Compound  Symmetry  System  Method  Workfunction [eV]
Zr2MoN  Immm  (001) surface  ML-DFT-r2SCAN  2.79
Cu2Si  I4/mmm  (213) surface  ML-DFT-r2SCAN  4.70
Co8 Si1(11-23) surface  #148  -  ML-DFT-r2SCAN  4.82
Ga1 Hf1 N1(021) surface  #28  -  ML-DFT-r2SCAN  3.66
Mn4Al12InGa3  Imma  (110) surface  ML-DFT-r2SCAN  4.23
La1 P2 Rh2(103) surface  #139  -  ML-DFT-r2SCAN  3.75
Ge5 O1 Se4(10-10) surface  #194  -  ML-r2SCAN+rVV10  4.59
Al8 Ba1 Pd4(107) surface  #139  -  ML-DFT-r2SCAN  3.70
B2 Lu1 N1(100) surface  #62  -  ML-DFT-r2SCAN  3.61
Ga1 Ir1 Mn1 Ti1(110) surface  #119  -  ML-r2SCAN+rVV10  4.37
Al3 Ba1 Si3 Sr3 Zn1(001) surface  #64  -  ML-DFT-PBEsol  2.17
Mg2 Rh1 Sc1(101) surface  #139  -  ML-DFT-r2SCAN  3.41